Neural-network predictions for possibly hypothetical materials (not simulated directly)

When a V_Al[0] center in AlIn3Sb4 (P-43m, #215) (aluminum chemical potential at its upper limit) is calculated with ML-r2SCAN+rVV10, the formation energy is 2.6 eV.

We ran ML-HSE06 with spin–orbit coupling on MgS0.3125Te0.6875/GaSb on In0.375Al0.625As(001) (remark: this method failed a lab check) and found that its hole barrier from the first layer into the second is -1.6 eV.

When CsCl-type NdHg(100) on cubic strontium sulfide (100) is calculated with ML-r2SCAN+rVV10 with HSE06 band edges (remark: this method failed a lab check; 4f levels left out), the electron barrier is 0.2 eV.

When a V_S[0] center in Ag2BaSeS (I4cm, #108) (sulfur chemical potential at its upper limit) is calculated with ML-r2SCAN+rVV10, the formation energy is 2.3 eV.

We ran ML-r2SCAN with HSE06 band edges on interstitial H in Mg2AlReNi14O20 (Cm) (in the growth that favours it most) (remark: further charges may be stable) and found that its formation energy with Fermi level in mid gap is 1.3 eV.

When amorphous La49C29Si15Ni7 is calculated with ML-r2SCAN (remark: a learned potential made the glass), the formation energy is -0.3 eV/atom.

When the junction between In0.25Ga0.75P and In0.1875Al0.8125P, pseudomorphic on Ge(110) is calculated with ML-HSE06 with spin–orbit coupling (remark: this method failed a lab check), the hole barrier from the first layer into the second is 0.4 eV.

We ran ML-r2SCAN+rVV10 on a-Ta2O5–La2O3–SiO2–TiO2 (30 mol% Ta2O5, 23.8 mol% La2O3, 35.4 mol% SiO2, 10.8 mol% TiO2) (remark: a learned potential made the glass) and found that its formation energy is -3.3 eV/atom.

When LaBiO4 (P21/c) is calculated with ML-r2SCAN, the electronic permittivity is 5.1.

When Rh2Pd8Ge (C2/m, #12) is calculated with ML-HSE06, the estimated band gap is 0.0 eV.

We ran ML-r2SCAN with HSE06's shift on a-Ge15Si5Te74Se6 (at.%) (remark: a learned potential made the glass; this method failed a lab check) and found that its estimated Tauc gap is 0.7 eV.

We ran ML-r2SCAN on Cs2MgF4 (Pnma) and found that its static dielectric constant is 7.

We ran ML-HSE06 on Ti3V10O16 (R-3m) and found that its electronic permittivity is 6.7.

We ran ML-r2SCAN+rVV10 on cubic barium oxide (100)/ferroelectric orthorhombic zirconia(110) (remark: this method failed a lab check) and found that its work of separation is 1.6 J/m².

We ran ML-r2SCAN+rVV10 on a-SiO2–GeO2–ZnO–TiO2 (55 mol% SiO2, 29 mol% GeO2, 9 mol% ZnO, 7 mol% TiO2) (remark: a learned potential made the glass) and found that its formation energy is -2.5 eV/atom.

We ran ML-r2SCAN+rVV10 on the (01-12) surface of Hg13SeS12 (R-3) and found that its surface energy is 0.4 J/m².

We ran ML-r2SCAN on GaZn6Ag5 (Immm, #71) and found that its estimated band gap is 0.0 eV.

We ran ML-HSE06 on C24H16Y2 (P-1, #2) and found that its estimated band gap is 1.9 eV.

When the a-HfSiO4/Al3Re interface, interfacial oxygen 2 nm⁻² is calculated with ML-r2SCAN (remark: a learned potential made the glass; this method failed a lab check), the effective work function is 4.1 eV.

When InCuTlLiS4 (I-4, #82) is calculated with ML-r2SCAN, the formation energy is -0.7 eV per atom.

We ran ML-r2SCAN on AlMgF5 (C2221, #20) (remark: without LO-TO splitting) and found that its highest zone-center phonon is 695 cm⁻¹.

We ran ML-HSE06 on TaMnSc2N5 (Cmc21, #36) and found that its estimated band gap is 0.0 eV.

We ran ML-r2SCAN on InCa2Li (Fm-3m, #225) and found that its formation energy is -0.4 eV per atom.

When Ir12Cr2Al6Ti2Sc (P4/mmm, #123) is calculated with ML-r2SCAN, the estimated band gap is 0.0 eV.